Task: estimate the ML-r2SCAN+rVV10 result for amorphous Ga5Te18Se77 (remark: a learned potential made the glass).
Answer: mass density ρ_m 4.63 g/cm3

Task: estimate the ML-r2SCAN+rVV10 result for amorphous 65.9HfO2·12.6Nb2O5·7.2Al2O3·14.4MgO (remark: a learned potential made the glass).
Answer: mass density ρ_m 7.20 g/cm3

Q: What does ML-r2SCAN+rVV10 give for amorphous Ge24Te59Se17 (remark: a learned potential made the glass)?
A: The mass density ρ_m is 5.16 g/cm3.

Q: What does ML-r2SCAN+rVV10 give for amorphous 42HfO2·36MgO·22ZrO2 (remark: a learned potential made the glass)?
A: The mass density ρ_m is 6.79 g/cm3.

Q: What does ML-r2SCAN+rVV10 give for amorphous Si5Te75Se20 (remark: a learned potential made the glass)?
A: The mass density ρ_m is 5.31 g/cm3.

Task: estimate the ML-r2SCAN+rVV10 result for amorphous Mg55Co45 oxide (remark: a learned potential made the glass).
Answer: mass density ρ_m 4.13 g/cm3

Q: What does ML-r2SCAN+rVV10 give for amorphous In10Si70Te10Se10 (remark: a learned potential made the glass)?
A: The mass density ρ_m is 3.86 g/cm3.

Task: estimate the ML-r²SCAN result for amorphous Ni66P19Te15 (remark: a learned potential made the glass).
Answer: mass density ρ_m 7.58 g/cm3